Surrogate-model predictions

When Pm-3m YZn(100) on I4/mcm Ta2Ni(101) is calculated with surrogate r2SCAN+rVV10, the work of separation is 3.79 J m⁻². We ran surrogate r2SCAN+rVV10 on the face-centered cubic Au(110)/orthorhombic Ru5Si3(100) interface and found that its work of separation is 2.98 J m⁻².